Estimates, from a fitted model

ML-estimated bulk modulus B [GPa]
Tb2Co0.02Sn1.98O7: 200
potassium strontium iron arsenide (K0.24Sr0.76Fe2As2): 62
V0.9016P0.0184Os0.92O4 (P4_2/mnm, No. 136): 220
Al2GeS5: 40
HfMg3: 53
Ge0.98Al0.02O1.972H0.016: 90
intermetallic LuAlAu2: 120
Sr3Sb2IrO10: 140
erbium calcium germanide (Er1.28Ca3.72Ge4): 59
gadolinium tantalum aluminum oxide (Gd5Ta3Al4O21): 170
lanthanum cadmium oxide (LaCdO3): 120
intermetallic Co2Au: 170
zirconium antimonide (ZrSb): 100
intermetallic SrMn2Bi2: 37
Ca3MoO6: 120
Sr(FeSi)2: 80